Approximate values: calculated results with some random noise added.

For reference, the approximate r²SCAN energy change on moving the impurity from the main interface site to a substitutional site in the silicon interior for Sb_Ge or Sb_Si at the Ge/Si(111) interface (1.95 x 10^14 cm^-2) is -0.01 eV.
The predicted (+/-) defect level above the top of the valence band for the complex formed by an aluminum atom occupying a lanthanum lattice site and hydrogen at an interstitial site (Al_La–H_i) in hexagonal La2O3, using approximate HSE, is about 3.63 eV.
We consider interstitial H next to interstitial H in rutile TiO2 (P42/mnm) (remark: sensitive to the host's soft mode), for which the approximate HSE E_b (isolated defects minus complex) for neutral defects is -0.03 eV.
At the approximate r2SCAN+rVV10 with HSE06 band edges level, the conduction band offset of CdSe with respect to CdSiAs2 for F-43m CdSe(110) on I-42d CdSiAs2(101) is -0.2 eV.
With approximate HSE, the (+/0) defect level above the top of the valence band for Zn on Sn's site next to a vacancy of O in rutile SnO2 (P42/mnm) is -0.12 eV.
Note on the B-on-Si defect in atomic layer 2 (site 2, next to 4 Si atoms) of the Si/amorphous Ni0.50Si0.50 junction, sample 3: electron barrier height shift with approximate r2SCAN (VASP, relaxed, k points: 4) is about 0.22 eV.
Note on a magnesium atom occupying a hafnium lattice site (Mg_Hf) in monoclinic HfZrO4 (Pc, #7, alloy with ordered site occupancy) (remark: the host may rearrange around Mg_Hf(0)): (0/-) defect level above the top of the valence band with approximate PBE0 is about 1.42 eV.
Approximate HSE predicts the (-/2-) defect level below the bottom of the conduction band for the complex formed by a scandium atom occupying a hafnium lattice site and fluorine at an interstitial site (Sc_Hf–F_i) in monoclinic HfO2 (remark: the host may rearrange around Sc_Hf–F_i(-1); Sc_Hf–F_i can rearrange into a lower defect) to be about 4.56 eV.
Result for F on O's site next to Sc on Hf's site in HfO2 (Pca21), approximate r²SCAN level, metastable (-/2-) defect level above the top of the valence band: 5.46 eV.
